Estimates only: a machine-learned model predicted what each named method would give, and no value below is a calculation or measurement. Some random noise has been added.

We report the estimated r2SCAN segregation energy per atom (most stable interface position minus a position inside the semiconductor) for an interface between Al and SiGe(110) containing the F interstitial (remark: an idealized interface) as about -2.0 eV.
The entry for N occupying one Ge site and interstitial Au side by side in germanium records the estimated HSE06 defect-pair binding energy (all species neutral, positive for attraction) as 1.85 eV.
At the estimated r2SCAN level, the segregation energy (dopant energy at the best interface site minus that inside the semiconductor) for an interstitial Fe atom at the buried interface of ScNiSi-covered Si(001) (remark: an idealized interface) is -1.87 eV.
Q: What is the estimated HSE06 neutral binding energy (referenced to the two isolated neutral defects, positive if pairing is favoured) for the 1NN complex of the W_i defect with Si occupying one Ga site in zinc-blende GaSb? A: 0.51 eV.
As for Ni(111)/baddeleyite-type HfO2(001) with a sheet density of 1.1e15 O atoms per cm² between film and substrate (remark: not checked against measurements), the relaxed work of separation (impurity left on the energetically preferred surface) with estimated r2SCAN comes out at 0.1 J/m2.
For Co at an interstitial site with one Bi atom in place of a host Ge atom as its nearest neighbour in germanium, the pair binding energy (neutral charge states, negative if unbound) expected from estimated HSE06 is 0.1 eV.
For the Sn(100)/V-ended cubic perovskite-type SrVO3(001) stack with 1/4 ML of Mg between the layers (remark: this method has passed no lab check, and failed one on pairs that react), we find the estimated r2SCAN+rVV10 work of adhesion (energy per area to part the interface into relaxed surfaces, leaving the impurity where the energy is lower) to be 1.16 J/m2.
